Formula & Symmetry & Case & Method & Result \\
\hline
Sr2BaBi2 & P-3m1 & at 300 K & ML-r2SCAN+rVV10 & frequency below which heat is carried (50%) 26.4 cm-1 \\
R-3 MgPdF6(01-12) on P-43n Ag3PO4(100) & - & - & ML-r2SCAN+rVV10 & shortest distance across 2.17 Å \\